Estimates, from a fitted model

ML-estimated elastic constant C12 [GPa]:
Cu0.6018Zn9.4282Br2.84 is 37.4
MgClF (space group P4/nmm) is 37.4
Ni0.16Pt0.84 is 226
HfW2S8 is 25.7
ZrBa2F8 is 42.3
Co0.7Rh0.3 is 163
Mn2PbO4 is 66
HfO4Sr2 is 72